crystal, space group, case, theory, remark, result
monoclinic BaGaTaO₅, No. 15, -, ML-r2SCAN, -, formation energy -2.92 eV atom⁻¹
a-Se₆₈Ge₁₆S₁₆, -, -, an ML model of a learned potential, -, mass density ρ_m 3.67 g/cm^3
hexagonal Y₃CuGeS₇, No. 173, Mg_Y center, ML-r2SCAN with HSE06 band edges, further charges may be stable, (0/-) defect level above the top of the valence band 0.62 eV
Ca2GaAlO5, Ima2, (010) surface, ML-r2SCAN, -, valence band maximum below the vacuum level 6.28 eV
rhombohedral Zn₄MnSe₅, No. 160, "(0001) surface plane, from the bulk band edges", ML-r2SCAN+rVV10, -, valence band maximum below the vacuum level 6.07 eV
M-LiTa₃O₈, -, "Sc_Ta center, optimal growth conditions for forming the defect", ML-r2SCAN with HSE06 band edges, further charges may be stable, defect formation energy with E_F halfway between the VBM and CBM 1.18 eV
monoclinic SrSi₆N₄, No. 9, (0 1 0) surface plane, ML-r2SCAN, -, surface energy per unit area 1.55 J/m^2
palladium, -, Ge at infinite dilution, ML-r2SCAN, -, solution energy relative to the elemental solute -1.45 eV
P63/mmc Ta2AlC(0001) on R-3c LaAlO3(10-14), -, -, ML-r2SCAN+rVV10 with HSE06 band edges, this method failed a lab check, n-type barrier height 1.03 eV
Na in the Ti matrix (T = 600 K), -, -, ML-r2SCAN, -, segregation free energy at grain boundaries (ΔF_seg) -0.27 eV
film of Tc(10-10) on LaCuOS(101), -, -, ML-r2SCAN+rVV10, this method failed a lab check, work of separation (WoS) 2.01 J/m^2
cubic FeBiCu₄, No. 216, (1 1 0) surface plane, ML-r2SCAN, -, electron work function 4.34 eV